According to ML-r2SCAN, Y12Ni6O25 in C222 has a ΔHf of -3.0 eV atom⁻¹.